crystal  functional  remark  density [g/cm³]
melt-quenched amorphous In0.36Zn0.32Ga0.32O1.34  ML-r2SCAN+rVV10  a learned potential made the glass  6.00
a-W76Ba24  ML-r²SCAN  a learned potential made the glass  10.98
melt-quenched amorphous As55Se30Ga15  ML-r2SCAN+rVV10  a learned potential made the glass  4.74
amorphous Hf75La17Si8 oxide  ML-r2SCAN+rVV10  a learned potential made the glass  8.33